Output of a DFT surrogate (not simulated directly).

ML-r2SCAN+rVV10 predicts that an Ag(111)/RuO<sub>2</sub>(101) stack (remark: this method failed a lab check) has a work of interfacial separation per unit area of 1.31 J m-2. ML-r2SCAN+rVV10 predicts that a CuPd(110)/Ta<sub>3</sub>N<sub>5</sub>(110) stack (remark: this method failed a lab check) has a work of interfacial separation per unit area of 1.83 J m-2. ML-r2SCAN+rVV10 predicts that a Cu(111)/VB(111) stack (remark: this method failed a lab check) has a work of interfacial separation per unit area of 3.76 J m-2. ML-r2SCAN+rVV10 gives Bi(0001) on GaPO4(01−12) (berlinite structure) (remark: this method failed a lab check) a work of interfacial separation per unit area of 0.32 J m-2. ML-r2SCAN+rVV10 gives Sb(0001) on TiAl-ended Ti3AlC(111) (antiperovskite structure) (remark: this method failed a lab check) a work of interfacial separation per unit area of 1.79 J m-2. ML-r2SCAN+rVV10 predicts that a Pt(001)/BaF<sub>2</sub>(110) stack (remark: this method failed a lab check) has a work of interfacial separation per unit area of 0.54 J m-2. ML-r2SCAN+rVV10 gives a Re(0001)/polar orthorhombic hafnia-structured HfO<sub>2</sub>(100) stack (remark: this method failed a lab check) a work of interfacial separation per unit area of 1.76 J m-2. ML-r2SCAN+rVV10 predicts that a Pb(111)/PdSi(011) stack (remark: this method failed a lab check) has a work of interfacial separation per unit area of 1.37 J m-2.